crystal  symmetry  functional  ρλ along the most favorable axis [×10⁻¹⁶ Ω m²]
ZnNiMnSe3  P21/m  ML-r2SCAN+rVV10  24.0